Surrogate-model predictions

Calculations on the first-neighbour pair formed by Be on the Hf sublattice and the Si-on-Hf substitution in monoclinic HfO2 with ML-HSE06 yield a binding energy when E_F lies at mid-gap of 0.83 eV. Calculations on substitutional boron on the aluminum sublattice next to carbon substituting for aluminum in sapphire (Al2O3) with ML-predicted HSE06 (remark: shallow levels aren't counted) yield a transition level above valence band (-1/-3) of 6.23 eV. Calculations on the Ge_Si substitutional defect directly beside one Ga atom in place of a host Si atom in 3C-SiC with ML-estimated HSE06 yield a binding energy with pair and constituents neutral of -0.06 eV. Calculations on migration of interstitial S in GaN (space group P63mc) (wurtzite, charge +2) with ML-estimated r2SCAN yield a kinetic barrier to long-range diffusion of 1.27 eV. Calculations on a complex of substitutional Ba on the Si sublattice and a Zr atom occupying a Si site in α-quartz SiO2 (space group P3221) with ML-estimated HSE06 (remark: shallow levels aren't counted) yield an energy of the -1/-2 transition below the conduction band bottom of 4.15 eV.